Rough figures, taken from calculations and perturbed at random.

If approximate HSE06 (Ansatz, unrelaxed) is used for sample 23 of the contact of amorphous Ti0.50Si0.50 on silicon with Si replaced by B at plane 4, site 1 (4 Si neighbours), the resulting segregation energy relative to the bulk is -0.43 eV.
Next is sample 4 of the contact of amorphous Ni0.50Si0.50 on silicon with Si replaced by Al at plane 2, site 3 (4 Si neighbours), where approximate r²SCAN (Ansatz, on VASP's structure, k points: 4) puts the segregation energy relative to the bulk at -0.19 eV.
Evaluating the segregation energy relative to the bulk for P for Si in plane 1 (site 3, with 4 Ti and 2 Si as neighbours) at a contact of amorphous Ti0.50(Si,Ge)0.50 on Si0.5Ge0.5, sample 6 with approximate r²SCAN (VASP, unrelaxed, cells: 2, k points: 2) gives -1.2 eV.
Our approximate r²SCAN (VASP, relaxed) estimate of the segregation energy relative to the bulk for a-Ti0.50(Si,Ge)0.50/Si0.5Ge0.5 interface model 4 with Al_Ge in plane 5 (site 3, first shell of 1 Ge and 3 Si) is about -0.15 eV.
